# ML estimates (not first-principles results)

With ML-r2SCAN, we obtain for orthorhombic Ba3 P1 Pt8 Sn6 Zn2 (Imm2, orthorhombic) an intraband plasma frequency of 3.49 eV.
Calculations on a germanium monovacancy in orthorhombic Ca3 Ge2 Sr1 (Pmc2_1, orthorhombic) with ML-r2SCAN with HSE06 band edges (remark: further charges may be stable) yield a (+1/0) defect level above the top of the valence band of 0.77 eV.
Calculations on InSbO3 (P21/c) with ML-r2SCAN yield an average lattice thermal conductivity κL at 300 K without isotope scattering (Boltzmann transport equation, r2SCAN) of 3.7 W/m-K.
Calculations on monoclinic F6 Ge1 Zr1 (P2/c, monoclinic) with ML-r2SCAN+rVV10 yield a predicted electronic band gap of 4.71 eV.
With an ML model of a dielectric-dependent hybrid + SOC, we obtain for K0.5Na0.5TaO3/Ba0.5Ca0.5Sn0.75Ti0.25O3 on AgTaO3(001) (remark: this method failed a lab check) a band offset VBM(first layer) − VBM(second layer) of 0.21 eV.
With ML-r2SCAN, we obtain for a-La0.52Al0.31Si0.17O1.58 (remark: a learned potential made the glass) a formation energy per atom (ΔEf) of -3.43 eV per atom.
With an ML model of a dielectric-dependent hybrid + SOC, we obtain for the β-AlGaO3/β-AlIn0.5Ga0.5O3 heterojunction, pseudomorphic on β-AlIn0.25Ga0.75O3(010) (remark: this method failed a lab check) a band offset CBM(second layer) − CBM(first layer) of -1.11 eV.
With ML-r2SCAN+rVV10, we obtain for monoclinic Ru5 Si3 (P2/m, monoclinic) a bulk elastic modulus of 278 GPa.